Surrogate-model predictions

compound; method; remark; work of separation (WoS) [J m⁻²]
NbN (10-11) (P-6m2)/BiInO3 (100) (Pna21) junction; ML-r²SCAN+rVV10; this method failed a lab check: work of separation; 3.06
Ti5Se4 (100) (I4/m)/Ac (111) (Fm-3m) junction; ML-r²SCAN+rVV10; -; 1.25
Ni2Si (100) (Pnma)/Fe (110) (Im-3m) junction; ML-r²SCAN+rVV10; -; 4.23
I4/mcm Ir3Si(001) on Fd-3m ZrMo2(100); ML-r²SCAN+rVV10; -; 5.95
ThP (100) (Fm-3m)/Ti2InN (10-10) (P63/mmc) junction; ML-r²SCAN+rVV10; -; 1.29
P-6m2 MoP(10-11) on Fddd TiSi2(010); ML-r²SCAN+rVV10; -; 3.44
BeSe (110) (F-43m)/InTaO4 (010) (P2/c) junction; ML-r²SCAN+rVV10; -; 1.15
KLaTe2 (10-11) (R-3m)/PbS (110) (Fm-3m) junction; ML-r²SCAN+rVV10; -; 0.42